Estimates for ideal, clean interfaces

crystal  method  work of separation [J/m²]
Pm-3m Fe4N(111) on Im-3m Ta(110)  ML-estimated r2SCAN+rVV10  4.84
Pm-3m Cu3Au(100) on Fd-3m Bi2Ir2O7(100)  ML-estimated r2SCAN+rVV10  1.64